Estimates from a network trained on simulations for known or invented materials

crystal & functional & remark & Φ$_{Bn}$ [eV] \\
\hline
PdCoO$_{2}$/CdZnTe$_{2}$(001) & ML-r²SCAN with HSE06 band edges & this method failed a lab check & 0.98 \\
Au$_{2}$Ga/Si(001), with Be segregated at the interface & ML-r²SCAN with HSE06 band edges & this method failed a lab check & 0.66 \\
NbGa$_{3}$/Si(111) & ML-r²SCAN with HSE06 band edges & this method failed a lab check & 0.53 \\
NbIr$_{3}$/ZnO(0001) & ML-r²SCAN with HSE06 band edges & this method failed a lab check & -0.32 \\
WP2 on AlN(10-10) & ML-r²SCAN with HSE06 band edges & this method failed a lab check & 2.12 \\
TiNi on InAlAs2(001) & ML-r²SCAN with HSE06 band edges & this method failed a lab check & 0.44 \\
TiSb/Cd$_{2}$SeTe(110) & ML-r²SCAN with HSE06 band edges & this method failed a lab check & -0.23 \\
V$_{2}$AlC/AlN(10-10) & ML-r²SCAN with HSE06 band edges & this method failed a lab check & 2.61 \\
V$_{2}$Ga$_{5}$/diamond(001) & ML-r²SCAN with HSE06 band edges & this method failed a lab check & 4.16 \\
ZrGa$_{2}$/Ge(001) & ML-r²SCAN with HSE06 band edges & this method failed a lab check & 0.40 \\
TaPd2 on GaAs(001) & ML-r²SCAN with HSE06 band edges & this method failed a lab check & 0.63 \\
Zr$_{2}$Co/3C-SiC(001) & ML-r²SCAN with HSE06 band edges & this method failed a lab check & 0.38 \\
ZrPt$_{3}$/diamond(111) & ML-r²SCAN with HSE06 band edges & this method failed a lab check & 4.25 \\
PtPb$_{4}$/Si(111), with Hf segregated at the interface & ML-r²SCAN with HSE06 band edges & this method failed a lab check & 0.50 \\
NbPtSi/InAlAs$_{2}$(001) & ML-r²SCAN with HSE06 band edges & this method failed a lab check & 0.64 \\
Ti3Sb on InAlAs2(001) & ML-r²SCAN with HSE06 band edges & this method failed a lab check & 0.48 \\